These calculated values have been blurred a little, so none is exact

{"formula": "baddeleyite-type HfO2", "case": "one Sn atom in place of a host Hf atom and one Sn atom in place of a host Hf atom on neighbouring sites", "xc": "approximate HSE06", "E(0/-2) − E_VBM [eV]": 4.23}